Approximate values from a learned model:

| formula | symmetry | case | method | remark | result |
|---|---|---|---|---|---|
| ZnC6O3InH14Br | P-1 | - | ML-r2SCAN+rVV10 | - | bulk modulus B 13 GPa |
| glassy 58.7Al2O3·33.3SiO2·7.9TiO2 | - | - | ML-DFT-r2SCAN | a learned potential made the glass | predicted band gap including tail states 3.3 eV |
| glassy 22.9Ta2O5·34TiO2·35.3TeO2·7.8Bi2O3 | - | - | ML-r2SCAN with HSE06's shift | a learned potential made the glass; this method failed a lab check | predicted Tauc gap 3.9 eV |
| Al3Zn7 | C2/m | - | ML-DFT-r2SCAN | - | bulk modulus B 84 GPa |
| Ta2Al2Cu3PbO12 | Pn-3 | absolute temperature 300 K | ML-DFT-r2SCAN | - | lattice thermal conductivity κ_pure of isotopically pure material 4 W/(m·K) |
| In0.875Ga0.125As/Zn0.25Mg0.75S0.6875Se0.3125 heterojunction on InP(001) | - | - | ML-HSE06 with spin–orbit coupling | this method failed a lab check | conduction band offset ΔE_c (positive if lower in In0.875Ga0.125As) 1.2 eV |
| Mo4La3O16F | P-1 | V_Mo defect, Δμ at the growth limit of lowest defect ΔH_f | ML-r2SCAN with HSE06 band edges | further charges may be stable | midgap formation energy 6.0 eV |
| Sc3P2Se | P63/mmc | - | ML-DFT-r2SCAN | - | predicted E_gap 0.0 eV |
| potassium tantalate/K0.5Ag0.5Ta0.75Nb0.25O3 heterojunction on KNbO3(001) | - | - | an ML model of a dielectric-dependent hybrid with spin–orbit coupling | this method failed a lab check | valence band offset ΔE_v (positive if lower in K0.5Ag0.5Ta0.75Nb0.25O3) -0.3 eV |
| Nb2H9N3F10 | I41 | - | ML-DFT-HSE06 | - | predicted E_gap 6.3 eV |
| ZrMg2HfN4 | Cm | - | ML-r2SCANh | - | static dielectric constant ε_0 34 |
| BaIr on amorphous ZrO2 | - | - | ML-DFT-r2SCAN | a learned potential made the glass | unrelaxed W_ad 2.3 J/m2 |
| Sn3Ra2O8 | C2/m | - | ML-DFT-HSE06 | - | high-frequency relative permittivity 3.4 |
| monoclinic hafnium triselenide (001)/cubic cadmium selenide (110) interface | - | - | ML-r2SCAN+rVV10 with HSE06 band edges | - | valence band offset ΔE_v (positive if lower in CdSe) 0.3 eV |
| film of lead(001) on platinum silicide (210) (MnP structure) | - | - | ML-r2SCAN+rVV10 | this method failed a lab check | work of separation W_sep 1.4 J/m2 |
| BiRaBSe4 | P21/m | - | ML-r2SCAN+rVV10 | - | predicted E_gap 1.5 eV |